Compound & Symmetry & System & Functional & Remark & Formation energy at the VBM for charge state +2 [eV] \\
\hline
orthorhombic MgY₂S₄ & Pnma, no. 62 & magnesium antisite on the yttrium site, in the growth limit that most favours this defect & ML-r2SCAN with HSE06 band edges & further charges may be stable & 0.68 \\
monoclinic Cd₂Zn₃Se₅ & C2/c, no. 15 & cadmium-site vacancy, in the growth limit that most favours this defect & ML-r2SCAN+rVV10 with HSE06 band edges & further charges may be stable & 1.53 \\
monoclinic strontium selenite & P2₁/m, no. 11 & rhenium substituting for strontium, in the growth limit that most favours this defect & ML-r2SCAN with HSE06 band edges & further charges may be stable & -0.77 \\
GaTaO4 & P2/c & interstitial Ga, in the growth that favours it most & ML-r2SCAN with HSE06 band edges & further charges may be stable & -3.60 \\
BeO & Fm-3m & Fe on Be's site, in the growth that favours it most & ML-r2SCAN with HSE06 band edges & further charges may be stable & -2.16 \\
monoclinic TaMgLaSrS₆ & Pc, no. 7 & strontium-site vacancy, in the growth limit that most favours this defect & ML-r2SCAN with HSE06 band edges & further charges may be stable & 0.57 \\
BaCa2SbAs & P4mm & interstitial Ca, in the growth that favours it most & ML-r2SCAN with HSE06 band edges & further charges may be stable & -1.65 \\
monoclinic barium hexathiodiphosphate(IV) & P2₁/c, no. 14 & nitrogen substituting for sulfur, in the growth limit that most favours this defect & ML-r2SCAN+rVV10 with HSE06 band edges & further charges may be stable & 1.70 \\
tetragonal ScGdLaRb₃O₆ & I-4, no. 82 & palladium substituting for gadolinium, in the growth limit that most favours this defect & ML-r2SCAN with HSE06 band edges & further charges may be stable & 0.22 \\
orthorhombic AuYBaSe₃ & Cmcm, no. 63 & gold antisite on the yttrium site, in the growth limit that most favours this defect & ML-r2SCAN+rVV10 with HSE06 band edges & further charges may be stable & 2.11 \\
monoclinic Y₃Sr₅BaSb₃Te₁₅ & C2/m, no. 12 & barium-site vacancy, in the growth limit that most favours this defect & ML-r2SCAN+rVV10 with HSE06 band edges & further charges may be stable & 1.29 \\
tetragonal Be₂HgMgSe₄ & I-42m, no. 121 & selenium-site vacancy, in the growth limit that most favours this defect & ML-r2SCAN+rVV10 with HSE06 band edges & further charges may be stable & 0.09 \\
tetragonal Bi₂Sr₄O & I4/mmm, no. 139 & bismuth-site vacancy, in the growth limit that most favours this defect & ML-r2SCAN+rVV10 with HSE06 band edges & further charges may be stable & -0.61 \\
AlGaAs2Se6 & Pc & Se vacancy, in the growth that favours it most & ML-r2SCAN+rVV10 with HSE06 band edges & further charges may be stable & 0.61 \\
tetragonal ZnCdS₂ & P-4m2, no. 115 & nickel substituting for zinc, in the growth limit that most favours this defect & ML-r2SCAN with HSE06 band edges & further charges may be stable & 0.73 \\
rhombohedral titanium(IV) sulfide & R-3m, no. 166 & cobalt substituting for titanium, in the growth limit that most favours this defect & ML-r2SCAN+rVV10 with HSE06 band edges & further charges may be stable & 1.46 \\
tetragonal CaMg₄O₅ & I4/m, no. 87 & oxygen interstitial, in the growth limit that most favours this defect & ML-r2SCAN with HSE06 band edges & further charges may be stable & 2.44 \\
monoclinic ZrGe₂O₆ & C2/c, no. 15 & oxygen-site vacancy, in the growth limit that most favours this defect & ML-r2SCAN with HSE06 band edges & further charges may be stable & -5.08 \\
tetragonal hafnium dioxide & I4₁/amd, no. 141 & iron substituting for hafnium, in the growth limit that most favours this defect & ML-r2SCAN with HSE06 band edges & further charges may be stable & 1.43 \\
triclinic CdCu₂P₈ & P1, no. 1 & phosphorus-site vacancy, in the growth limit that most favours this defect & ML-r2SCAN+rVV10 with HSE06 band edges & further charges may be stable & 1.71 \\
monoclinic InAl₃Sr₃SiP₈ & C2, no. 5 & phosphorus antisite on the indium site, in the growth limit that most favours this defect & ML-r2SCAN with HSE06 band edges & further charges may be stable & -0.06 \\
ZnCaTe2 & Pmn21 & Te on Zn's site, in the growth that favours it most & ML-r2SCAN+rVV10 with HSE06 band edges & further charges may be stable & 0.89 \\
cubic Ga₇InAs₈ & F-43m, no. 216 & vanadium substituting for indium, in the growth limit that most favours this defect & ML-r2SCAN with HSE06 band edges & further charges may be stable & 1.60 \\
orthorhombic rhodium sesquioxide & Pccn, no. 56 & iron substituting for rhodium, in the growth limit that most favours this defect & ML-r2SCAN with HSE06 band edges & further charges may be stable & 0.14 \\